Estimated by a model fitted to DFT

Task: estimate the ML-predicted r2SCAN+rVV10 result for R-3c Ti2O3(0001) on Fm-3m BaF2(111) (remark: this method failed a lab check: work of separation).
Answer: interfacial work of separation 1.02 J/m²

Q: What does ML-predicted r2SCAN+rVV10 give for a CuAu3 (111) [Pm-3m]/pentatungsten trisilicide (110) [I4/mcm] stack?
A: The interfacial work of separation is 3.31 J/m².

Task: estimate the ML-predicted r2SCAN+rVV10 result for a LaMg3 (110) [Fm-3m]/zinc silicon nitride (010) [Pna21] stack (remark: this method failed a lab check: work of separation).
Answer: interfacial work of separation 2.16 J/m²

Q: What does ML-predicted r2SCAN+rVV10 give for a LaPb3 (100) [Pm-3m]/barium sulfide (100) [Fm-3m] stack (remark: this method failed a lab check: work of separation)?
A: The interfacial work of separation is 0.59 J/m².

Q: What does ML-predicted r2SCAN+rVV10 give for P4/mmm CoPt(100) on R-3m Sb2Te3(0001) (remark: this method failed a lab check: work of separation)?
A: The interfacial work of separation is 1.72 J/m².

Q: What does ML-predicted r2SCAN+rVV10 give for Fm-3m SnTe(110) on Cmc21 HfGeTe4(010)?
A: The interfacial work of separation is 0.23 J/m².

Q: What does ML-predicted r2SCAN+rVV10 give for a NbPd3 (101) [I4/mmm]/AuSn (10-10) [P63/mmc] stack?
A: The interfacial work of separation is 3.1 J/m².

Task: estimate the ML-predicted r2SCAN+rVV10 result for a zirconium dodecaboride (100) [Fm-3m]/hafnium oxide (010) [Pbca] stack (remark: this method failed a lab check: work of separation).
Answer: interfacial work of separation 2.76 J/m²

Task: estimate the ML-predicted r2SCAN+rVV10 result for a TaIr3 (100) [Pm-3m]/Ti2GaN (0001) [P63/mmc] stack.
Answer: interfacial work of separation 6.27 J/m²

Task: estimate the ML-predicted r2SCAN+rVV10 result for a BaAgP (10-10) [P63/mmc]/aluminum antimonide (100) [F-43m] stack.
Answer: interfacial work of separation 1.34 J/m²

Task: estimate the ML-predicted r2SCAN+rVV10 result for a Sr3SiO (100) [Pnma]/Ba3As14 (010) [P21/c] stack.
Answer: interfacial work of separation 0.78 J/m²

Q: What does ML-predicted r2SCAN+rVV10 give for a vanadium (100) [Im-3m]/PdCoO2 (0001) [R-3m] stack?
A: The interfacial work of separation is 5.53 J/m².